To the reader: each result here is what a machine-learned model estimates the named functional would give, not a calculation or measurement. Some random noise has been added.

Using ML-predicted HSE06, we find that the association energy (> 0 is attractive) for neutral defects for the chlorine interstitial complexed with the hafnium interstitial in zinc-blende AlAs is 1.9 eV.
The segregation energy per dopant atom for aluminum substituting for Si at the interface of Si(111) with an overlayer of VCoSi (remark: an idealized interface), according to ML-predicted r²SCAN, is -1.3 eV.
Based on ML-predicted HSE06, the binding energy (positive if they attract) (between neutral defects) for H substituting for O adjacent to an interstitial Hf atom (H(O)–Hfᵢ) in rutile GeO₂ (P4₂/mnm) is estimated at about 0.9 eV.
ML-predicted HSE06 | Fe on the Hf site neighboring interstitial Ag in monoclinic hafnium(IV) oxide (P21/c, #14) | E_b for neutral pair from neutral constituents (energy cost of separating the pair) | 5.11 eV
ML-predicted r²SCAN predicts the work of separation (relaxed, with the impurity staying on whichever surface gives the lower energy) for an interface holding oxygen at 4.2 atoms per nm² between Bi(0001) and Pd2Si(0001) (remark: not checked against measurements) to be about 0.4 J/m2.
We report the ML-predicted HSE06 Eb for neutral defects (> 0 is attractive) for a Bi_O-La_Al pair in theta-alumina as 0.0 eV.
